Surrogate-model predictions

monoclinic ZrO2, nearest-neighbour configuration of Na on the Zr sublattice and substitutional Si on the O site; ML-predicted HSE06 (remark: shallow levels aren't counted); transition level above valence band (-3/-4): 4.15 eV
monoclinic HfO2, 1NN complex of substitutional Zr on the Hf site with Si occupying one O site; ML-estimated HSE06; Fermi-level-dependent binding energy at the host's own trapped hole's level: 0.1 eV
θ-Al2O3, Ge_Al-Cl_i complex; ML-estimated HSE06; binding energy (positive if they attract) (Fermi level at the conduction band's bottom): 0.26 eV
SiC (P63mc), 0 state of diffusing Mg interstitials, 4H; estimated r2SCAN; migration energy: 2.2 eV
wurtzite AlN (P63mc), one Mn atom in place of a host Al atom paired with a single Mn atom replacing Al at nearest-neighbour distance; ML-predicted HSE06 (remark: shallow levels aren't counted); transition level above valence band (+2/+1): 0.77 eV
Ga2O3, interstitially diffusing Nb, q = +1, β-phase; surrogate r2SCAN; migration energy: 1.08 eV
Si, complex of a vanadium interstitial defect and a Cl interstitial defect; ML-predicted hybrid DFT (HSE06); complex binding energy for (Cl<sub>i</sub>–vanadium<sub>i</sub>)<sup>2+</sup> formed from Cl<sub>i</sub><sup>+</sup> + vanadium<sub>i</sub><sup>+</sup> (energy cost of separating the pair): 0.53 eV
wurtzite GaN (P63mc), Cd on Ga's site next to Zn on Ga's site; ML-HSE06; binding energy when E_F lies at the valence band's top: 0.43 eV
BN (F-43m), migration of interstitial beryllium, zinc-blende, charge +2; estimated HSE06; energy barrier for diffusion (excluding formation): 1.5 eV